Surrogate-model predictions

Formula; Method; Remark; Result
WN(0001)/Gd2BiO2(001); ML-r²SCAN+rVV10; -; work of interfacial separation 4.6 J m-2
I-42m Cu2HgSiTe4(001) on Fm-3m CaTe(100); ML-r²SCAN+rVV10; -; work of interfacial separation 0.61 J m-2
Pm-3m YMg(100) on R-3m Ca2AsI(10-14); ML-r²SCAN+rVV10; this method failed a lab check: work of separation; work of interfacial separation 0.87 J m-2
ZrB12(111)/YB12(111); ML-r²SCAN+rVV10; -; work of interfacial separation 5.56 J m-2
Mo2C(010)/Nb6C5(11-1); ML-r²SCAN+rVV10; -; work of interfacial separation 4.66 J m-2
UO3(110)/NaCl(100); ML-r²SCAN+rVV10; -; work of interfacial separation 0.28 J m-2
C2/m As2Te3(100) on Immm CsS(011); ML-r²SCAN+rVV10; -; work of interfacial separation 0.2 J m-2
CoSi2(110)/Sr2Ge(100); ML-r²SCAN+rVV10; this method failed a lab check: work of separation; work of interfacial separation 1.59 J m-2
Al(111)/graphite-type C(0001) stack; ML-r²SCAN+rVV10; this method failed its lab check; work of separation (WoS) 0.22 J m-2
Cmcm CrB(111) on I-42d CuGaS2(103); ML-r²SCAN+rVV10; this method failed a lab check: work of separation; work of interfacial separation 1.82 J m-2
HfRu(110)/VP(10-10); ML-r²SCAN+rVV10; -; work of interfacial separation 3.52 J m-2
ZnSiO3(100)/K2S(111); ML-r²SCAN+rVV10; -; work of interfacial separation 1.19 J m-2
ThTe(111)/Ca(110); ML-r²SCAN+rVV10; -; work of interfacial separation 1.24 J m-2
TiH2(112)/CuAu(110); ML-r²SCAN+rVV10; -; work of interfacial separation 2.35 J m-2
ZrNi3(0001)/CaAg(010); ML-r²SCAN+rVV10; -; work of interfacial separation 2.36 J m-2
InP(110)/K2SnCl6(100); ML-r²SCAN+rVV10; -; work of interfacial separation 0.27 J m-2
RbSmO2(10-11)/SnS2(0001); ML-r²SCAN+rVV10; -; work of interfacial separation 0.45 J m-2
Hf(0001)/Zn(0001); ML-r²SCAN+rVV10; -; work of interfacial separation 2.92 J m-2
Mg(10-10)/YB12(110); ML-r²SCAN+rVV10; -; work of interfacial separation 2.52 J m-2
Zr3AlN(001)/Zr(10-11); ML-r²SCAN+rVV10; -; work of interfacial separation 3.88 J m-2
I4/mcm Ba3TiS5(001) on F-43m AlAs(100); ML-r²SCAN+rVV10; -; work of interfacial separation 1.55 J m-2
Cr2AlC(10-10)/PtSb(10-10); ML-r²SCAN+rVV10; -; work of interfacial separation 1.46 J m-2
Pbcn V2C(010) on Fm-3m Pt(111); ML-r²SCAN+rVV10; -; work of interfacial separation 5.19 J m-2
Fd-3m LaRh2(110) on P6422 TaSi2(10-10); ML-r²SCAN+rVV10; -; work of interfacial separation 4.31 J m-2
MoP2(111)/MgPd(110); ML-r²SCAN+rVV10; -; work of interfacial separation 2.4 J m-2
Pm-3n Mo3Ge(111) on P6/mmm ThNi2(0001); ML-r²SCAN+rVV10; -; work of interfacial separation 5.08 J m-2
P63/mmc Ta4AlC3(0001) on Pm-3n Nb3Sn(100); ML-r²SCAN+rVV10; -; work of interfacial separation 4.28 J m-2
Nb3Au(100)/CaNb2O6(010); ML-r²SCAN+rVV10; this method failed a lab check: work of separation; work of interfacial separation 2.24 J m-2
GdSb(100)/LuIr2(110); ML-r²SCAN+rVV10; -; work of interfacial separation 2.94 J m-2
WP2(010)/Zr2Si(001); ML-r²SCAN+rVV10; -; work of interfacial separation 3.73 J m-2
Re(0001)/Sn-terminated CaSnO3(010) stack; ML-r²SCAN+rVV10; this method failed a lab check: a work of adhesion's change between two substrates; work of separation (WoS) 2.59 J m-2
Be2C(111)/Rb2PtS2(013); ML-r²SCAN+rVV10; -; work of interfacial separation 0.62 J m-2